Values estimated by a neural network for real and hypothetical materials (not simulated directly):

Formula	Symmetry	Functional	max. energy harvesting FoM [GPa]
Cd5OSe4	I-4m2	ML-DFT-r2SCAN	1.49